Surrogate-model predictions

formula & theory & remark & W$_{sep}$ [J/m2] \\
\hline
GaSb (110)/MgH$_2$ (100) & ML-estimated r²SCAN+rVV10 & - & 0.6 \\
P6/mmm TaB2(0001) on Pm-3m HfRu(100) & ML-estimated r²SCAN+rVV10 & - & 5.6 \\
Sc$_5$Si$_3$ (0001)/SrF$_2$ (111) & ML-estimated r²SCAN+rVV10 & this method failed a lab check: work of separation & 0.8 \\
TiSe$_2$ (0001)/Ti$_3$AlC (111) & ML-estimated r²SCAN+rVV10 & - & 2.2 \\
Cu$_2$SnTe$_3$ (101)/CaCd$_2$P$_2$ (0001) & ML-estimated r²SCAN+rVV10 & this method failed a lab check: work of separation & 0.8 \\
NbSe$_2$ (0001)/LiI (100) & ML-estimated r²SCAN+rVV10 & this method failed a lab check: work of separation & 0.3 \\
BaMoO$_3$ (110)/CuAlS$_2$ (101) & ML-estimated r²SCAN+rVV10 & this method failed a lab check: work of separation & 1.6 \\
PdCu$_3$ (110)/MoSi$_2$ (001) & ML-estimated r²SCAN+rVV10 & - & 3.7 \\
Cd (10$\bar{1}$0)/Ba$_3$MgNb$_2$O$_9$ (10$\bar{1}$2) & ML-estimated r²SCAN+rVV10 & this method failed a lab check: work of separation & 0.8 \\
RuTe$_2$ (100)/cubic C (110) & ML-estimated r²SCAN+rVV10 & - & 1.4 \\
YRh$_2$ (110)/InSe (0001) [P$\bar{6}$m2] & ML-estimated r²SCAN+rVV10 & this method failed a lab check: work of separation & 1.5 \\
TiAl (101) deposited on polar orthorhombic hafnia-type ZrO$_2$ (110) & ML-estimated r²SCAN+rVV10 & this method failed a lab check: a work of adhesion's change between two substrates & 2 \\
ScPt (111)/Pm (0001) & ML-estimated r²SCAN+rVV10 & - & 2.8 \\
YScO$_3$ (001)/SrCN$_2$ (01$\bar{1}$2) & ML-estimated r²SCAN+rVV10 & - & 1.4 \\
P63/mmc SrIn2P2(10-10) on I-42m Cu2ZnSiTe4(110) & ML-estimated r²SCAN+rVV10 & - & 0.5 \\
ZrSi$_2$ (021)/RuB$_2$ (110) & ML-estimated r²SCAN+rVV10 & - & 2.8 \\
P63/mmc Pt2Si3(0001) on P41212 TeO2(110) & ML-estimated r²SCAN+rVV10 & this method failed a lab check: work of separation & 2 \\
MnIr (110)/YH$_2$ (110) & ML-estimated r²SCAN+rVV10 & - & 2.6 \\
FeAs$_2$ (101)/Zn$_2$SnO$_4$ (001) [spinel (100)] & ML-estimated r²SCAN+rVV10 & - & 1.5 \\
I4/mmm TiAl3(001) on Fm-3m PtSn2(111) & ML-estimated r²SCAN+rVV10 & - & 2.1 \\
CuS (0001)/Ga$_2$Se$_3$ (010) & ML-estimated r²SCAN+rVV10 & this method failed a lab check: work of separation & 0.6 \\
In$_2$O$_3$ (110)/BeSe (110) & ML-estimated r²SCAN+rVV10 & - & 2.2 \\
BaPd (010)/RuAl (110) & ML-estimated r²SCAN+rVV10 & - & 1.6 \\
Fm-3m Rh(110) on F-43m ZnSe(111)B & ML-estimated r²SCAN+rVV10 & this method failed a lab check: work of separation & 2 \\
RhSi (100)/TaC (100) & ML-estimated r²SCAN+rVV10 & - & 2.8 \\
P3121 GaPO4(0001) on Pnma Sr2Si(010) & ML-estimated r²SCAN+rVV10 & - & 2.7 \\
Cmce CoGe2(111) on Pm-3m HoTl(100) & ML-estimated r²SCAN+rVV10 & - & 3.1 \\
Hf$_3$Al$_3$C$_5$ (0001)/MgAg (100) & ML-estimated r²SCAN+rVV10 & - & 2.4 \\
WN (0001)/BaMg$_2$Sb$_2$ (0001) & ML-estimated r²SCAN+rVV10 & this method failed a lab check: work of separation & 2.4 \\
MoN (11$\bar{2}$0)/SrAg$_5$ (0001) & ML-estimated r²SCAN+rVV10 & - & 2.5 \\
TiAl (110)/CdTe (100) & ML-estimated r²SCAN+rVV10 & this method failed a lab check: work of separation & 1.5 \\
La (111) deposited on WB (110) & ML-estimated r²SCAN+rVV10 & this method has passed no lab check, and failed one on pairs that react & 3.1 \\